Surrogate-model predictions

{"compound": "inverse perovskite Ti3InN(111)/trigonal Ti3O(0001) interface", "method": "ML-r2SCAN+rVV10", "work of separation W_sep [J m⁻²]": 4.9}
{"compound": "anti-Ruddlesden-Popper Na4OI2(001)/cubic GaP(110) interface", "method": "ML-r2SCAN+rVV10", "work of separation W_sep [J m⁻²]": 0.2}
{"compound": "bcc Cr(111)/face-centered cubic Pt(111) interface", "method": "ML-r2SCAN+rVV10", "work of separation W_sep [J m⁻²]": 5.3}
{"compound": "cubic Nb3Ge(100)/face-centered cubic Rh(100) interface", "method": "ML-r2SCAN+rVV10", "work of separation W_sep [J m⁻²]": 5.6}
{"compound": "Fm-3m LiF(100) on P-42m AgIn5Se8(001)", "method": "ML-r2SCAN+rVV10", "work of separation W_sep [J m⁻²]": 0.3}
{"compound": "P6/mmm SrPd5(10-10) on I4/mmm TaNi2(001)", "method": "ML-r2SCAN+rVV10", "work of separation W_sep [J m⁻²]": 4.2}
{"compound": "hexagonal Co(0001)/tetragonal CdZnTe2(112) [zincblende (110)] interface", "method": "ML-r2SCAN+rVV10", "remark": "this method failed a lab check: work of separation", "work of separation W_sep [J m⁻²]": 1.4}
{"compound": "body-centered cubic Li(111)/hexagonal ScB2(10-11) interface", "method": "ML-r2SCAN+rVV10", "work of separation W_sep [J m⁻²]": 2}
{"compound": "cubic Fe(110)/spinel ZnCr2O4(100) interface", "method": "ML-r2SCAN+rVV10", "remark": "this method failed a lab check: work of separation", "work of separation W_sep [J m⁻²]": 2.5}
{"compound": "tetragonal TaP(001)/orthorhombic Si2CN4(100) interface", "method": "ML-r2SCAN+rVV10", "remark": "this method failed a lab check: work of separation", "work of separation W_sep [J m⁻²]": 3.1}
{"compound": "body-centered cubic Na(100)/tetragonal Ca2ZnN2(001) interface", "method": "ML-r2SCAN+rVV10", "remark": "this method failed a lab check: work of separation", "work of separation W_sep [J m⁻²]": 0.5}
{"compound": "Pnma PtSi(011) on Fm-3m Cu(100)", "method": "ML-r2SCAN+rVV10", "work of separation W_sep [J m⁻²]": 2.7}
{"compound": "tetragonal Co2B(110)/zircon-type CaCrO4(100) interface", "method": "ML-r2SCAN+rVV10", "remark": "this method failed a lab check: work of separation", "work of separation W_sep [J m⁻²]": 1.9}
{"compound": "hexagonal ZrB2(10-11)/orthorhombic CaTiO3(100) interface", "method": "ML-r2SCAN+rVV10", "remark": "this method failed a lab check: work of separation", "work of separation W_sep [J m⁻²]": 1.6}
{"compound": "cubic HfRu(100)/trigonal Se(10-10) interface", "method": "ML-r2SCAN+rVV10", "remark": "this method failed a lab check: work of separation", "work of separation W_sep [J m⁻²]": 4.5}
{"compound": "rutile-type IrO2(101)/hexagonal WC(10-10) interface", "method": "ML-r2SCAN+rVV10", "work of separation W_sep [J m⁻²]": 3.1}
{"compound": "hexagonal MoC(10-10)/cubic BaMoO3(100) interface", "method": "ML-r2SCAN+rVV10", "work of separation W_sep [J m⁻²]": 3.3}
{"compound": "tetragonal NbP(101)/cubic SrF2(110) interface", "method": "ML-r2SCAN+rVV10", "remark": "this method failed a lab check: work of separation", "work of separation W_sep [J m⁻²]": 0.6}
{"compound": "Pa-3 PtP2(110) on Pm-3m SrTiO3(110)", "method": "ML-r2SCAN+rVV10", "work of separation W_sep [J m⁻²]": 1.2}
{"compound": "orthorhombic RuP2(101)/orthorhombic Sr3As4(110) interface", "method": "ML-r2SCAN+rVV10", "work of separation W_sep [J m⁻²]": 1.4}
{"compound": "Im-3m Ta(110) on Fm-3m GeTe(111)", "method": "ML-r2SCAN+rVV10", "remark": "this method failed a lab check: work of separation", "work of separation W_sep [J m⁻²]": 3}
{"compound": "tetragonal Ba2Nb5O9(001)/hexagonal NbB2(10-11) interface", "method": "ML-r2SCAN+rVV10", "work of separation W_sep [J m⁻²]": 1.7}
{"compound": "CsCl-type ErMg(100)/loellingite FeAs2(101) interface", "method": "ML-r2SCAN+rVV10", "remark": "this method failed a lab check: work of separation", "work of separation W_sep [J m⁻²]": 3.2}
{"compound": "orthorhombic V6Si5(010)/monoclinic V2O5(001) interface", "method": "ML-r2SCAN+rVV10", "remark": "this method failed a lab check: work of separation", "work of separation W_sep [J m⁻²]": 1.9}
{"compound": "hexagonal Nb3Se4(11-20)/tetragonal Pt2Si(101) interface", "method": "ML-r2SCAN+rVV10", "work of separation W_sep [J m⁻²]": 1.2}
{"compound": "CsCl-type VTc(110)/rhombohedral TlBiS2(10-14) interface", "method": "ML-r2SCAN+rVV10", "remark": "this method failed a lab check: work of separation", "work of separation W_sep [J m⁻²]": 3}
{"compound": "Pm-3n Nb3Sn(100) on Fd-3m LiZn(111)", "method": "ML-r2SCAN+rVV10", "work of separation W_sep [J m⁻²]": 2.3}
{"compound": "Fe2P-type Pd2Si(0001)/hexagonal Pt2Si3(0001) interface", "method": "ML-r2SCAN+rVV10", "work of separation W_sep [J m⁻²]": 3}
{"compound": "hexagonal Ru(0001)/body-centered cubic Nb(110) interface", "method": "ML-r2SCAN+rVV10", "work of separation W_sep [J m⁻²]": 5.5}
{"compound": "hexagonal YGa2(0001)/orthorhombic Pt3Ge2(001) interface", "method": "ML-r2SCAN+rVV10", "work of separation W_sep [J m⁻²]": 2.8}
{"compound": "orthorhombic ZrSi(010)/tetragonal TaRu(101) interface", "method": "ML-r2SCAN+rVV10", "work of separation W_sep [J m⁻²]": 3.9}
{"compound": "Fd-3m Bi2Ru2O7(111) on R3m Sb2TeSe2(0001)", "method": "ML-r2SCAN+rVV10", "remark": "this method failed a lab check: work of separation", "work of separation W_sep [J m⁻²]": 0.5}